Estimates for ideal, clean interfaces

formula	theory	remark	W_sep [J/m^2]
strontium chloride (111) with a rhodium(111) overlayer	surrogate r2SCAN+rVV10	this method failed a lab check: work of separation	0.71
PaAs(100) with a HfIr3(111) overlayer	surrogate r2SCAN+rVV10	-	3.91
I-42d CuGaTe2(103) on P63/mmc MgMoN2(10-10)	surrogate r2SCAN+rVV10	-	1.32
Fd-3m YPt2(100) on P63/mmc Re(10-10)	surrogate r2SCAN+rVV10	-	3.58